Compound & Space group & System & Method & Energy of formation [eV] \\
\hline
ScTi$_3$N$_5$ & No. 63 & neutral scandium vacancy, μ_Sc at the Sc-rich limit & ML-r²SCAN & 7.30 \\